amorphous Al52Si48 oxynitride with 28% N by an ML model of a learned potential → mass density (ρ) 2.77 g/cm3
a-S₆₁Se₂₆Ge₁₃ by an ML model of a learned potential → mass density (ρ) 2.72 g/cm3
a-S₄₂As₂₈Se₂₂Sb₈ by an ML model of a learned potential → mass density (ρ) 3.59 g/cm3
amorphous Mg62Y30Ti8 oxynitride with 17% N by an ML model of a learned potential → mass density (ρ) 3.85 g/cm3
a-SiO₂-Al₂O₃-La₂O₃ (24.4 mol% Al₂O₃ and 23.7 mol% La₂O₃, balance SiO₂) by an ML model of a learned potential → mass density (ρ) 3.95 g/cm3
amorphous Te54Ti46 oxide by an ML model of a learned potential → mass density (ρ) 4.46 g/cm3
a-Si₀.₄₉La₀.₃₉Mg₀.₁₂O₁.₃₃N₀.₂₄ by an ML model of a learned potential → mass density (ρ) 4.40 g/cm3
amorphous Al₂O₃-doped SiO₂ (22.7 mol% Al₂O₃) by an ML model of a learned potential → mass density (ρ) 2.36 g/cm3
amorphous MgO/La₂O₃-doped SiO₂ (19.9 mol% MgO and 4.7 mol% La₂O₃) by an ML model of a learned potential → mass density (ρ) 2.75 g/cm3
a-Sb₅₆Se₃₄Ga₁₀ by an ML model of a learned potential → mass density (ρ) 5.63 g/cm3
a-Ge₃₄Te₃₄Sb₂₄Mg₈ by an ML model of a learned potential → mass density (ρ) 5.42 g/cm3
a-S₅₃As₃₁Ge₁₁Ga₅ by an ML model of a learned potential → mass density (ρ) 3.14 g/cm3
amorphous Si19Ge27Ga54 by an ML model of a learned potential → mass density (ρ) 4.59 g/cm3
a-Se₇₁Ge₂₀Si₉ by an ML model of a learned potential → mass density (ρ) 3.63 g/cm3
a-S₈₇Si₈Ge₅ by an ML model of a learned potential → mass density (ρ) 1.94 g/cm3
a-Al₀.₇Ta₀.₃O₁.₅₉N₀.₁₄ by an ML model of a learned potential → mass density (ρ) 4.86 g/cm3
amorphous Si54Al23La23 oxynitride with 32% N by an ML model of a learned potential → mass density (ρ) 3.80 g/cm3
a-Se₇₉Sb₁₄As₇ by an ML model of a learned potential → mass density (ρ) 4.58 g/cm3
a-Te₆₃As₁₅Ge₁₂Sb₁₀ by an ML model of a learned potential → mass density (ρ) 5.52 g/cm3
amorphous Ge11S89 by an ML model of a learned potential → mass density (ρ) 2.13 g/cm3
a-Sc₂O₃-Al₂O₃-SiO₂ (30.4 mol% Al₂O₃ and 26.1 mol% SiO₂, balance Sc₂O₃) by an ML model of a learned potential → mass density (ρ) 3.30 g/cm3
a-S₄₆Te₃₆Si₁₈ by an ML model of a learned potential → mass density (ρ) 3.40 g/cm3
a-As₅₄Ga₂₁Ge₁₇Se₈ by an ML model of a learned potential → mass density (ρ) 4.79 g/cm3
amorphous Sb36Se64 by an ML model of a learned potential → mass density (ρ) 5.19 g/cm3